Learned estimates of DFT results for materials that may not exist.

When cubic Si(100) covered by trigonal CaMg$_{2}$Sb$_{2}$(0001) is calculated with ML-r²SCAN+rVV10 (remark: this method failed a lab check), the work of separation is 1.2 J/m2.
When rhombohedral KLuS$_{2}$(0001) covered by rhombohedral La$_{2}$GeI$_{2}$(0001), coincidence cell 2 is calculated with ML-r²SCAN+rVV10 (remark: this method failed a lab check), the work of separation is 0.3 J/m2.
When I4/mmm SrGa4(101) on F-43m BeSe(110) is calculated with ML-r²SCAN+rVV10 (remark: this method failed a lab check), the work of separation is 0.6 J/m2.
We ran ML-r²SCAN+rVV10 on orthorhombic Ti$_{9}$Se$_{2}$(010) covered by cubic YP(100) (remark: this method failed a lab check) and found that its work of separation is 1.5 J/m2.
When orthorhombic BaMgF$_{4}$(010) covered by hexagonal Nb$_{4}$AlC$_{3}$(0001) is calculated with ML-r²SCAN+rVV10 (remark: this method failed a lab check), the work of separation is 0.7 J/m2.
When orthorhombic Si$_{2}$N$_{2}$O(100) covered by tetragonal Si$_{3}$Ge(210) [diamond structure (310)] is calculated with ML-r²SCAN+rVV10 (remark: this method failed a lab check), the work of separation is 2.7 J/m2.
We ran ML-r²SCAN+rVV10 on hexagonal CdS(10$\bar{1}$0) covered by orthorhombic Ag$_{3}$PSe$_{4}$(010) (remark: this method failed a lab check) and found that its work of separation is 0.5 J/m2.
When Pnnm OsSb2(110) on P-4m2 CdZnTe2(112) [zincblende (110)] is calculated with ML-r²SCAN+rVV10 (remark: this method failed a lab check), the work of separation is 0.7 J/m2.
We ran ML-r²SCAN+rVV10 on orthorhombic Ca$_{2}$Si(001) covered by rhombohedral Bi$_{2}$Te$_{2}$S(0001) (remark: this method failed a lab check) and found that its work of separation is 0.9 J/m2.
When rhombohedral CuRhO$_{2}$(01$\bar{1}$2) covered by cubic CaF$_{2}$(111) is calculated with ML-r²SCAN+rVV10 (remark: this method failed a lab check), the work of separation is 0.9 J/m2.
When cubic Cs(110) covered by cubic KH(100) is calculated with ML-r²SCAN+rVV10 (remark: this method failed a lab check), the work of separation is 0.1 J/m2.
When I-4 ZnAl2Se4(100) on Fm-3m CsF(100) is calculated with ML-r²SCAN+rVV10 (remark: this method failed a lab check), the work of separation is 0.1 J/m2.
We ran ML-r²SCAN+rVV10 on cubic Co$_{2}$MnSn(111) covered by hexagonal Zr(0001) (remark: this method failed a lab check) and found that its work of separation is 4.7 J/m2.
When P63/mmc Zr2N2S(0001) on Fm-3m Li2O(111) is calculated with ML-r²SCAN+rVV10 (remark: this method failed a lab check), the work of separation is 0.7 J/m2.
When rhombohedral MnTiO$_{3}$(01$\bar{1}$2) covered by cubic Na$_{2}$O(110) is calculated with ML-r²SCAN+rVV10 (remark: this method failed a lab check), the work of separation is 1.4 J/m2.
When Pnma SrY2O4(101) on P21/c Pt5Se4(001) is calculated with ML-r²SCAN+rVV10 (remark: this method failed a lab check), the work of separation is 1.0 J/m2.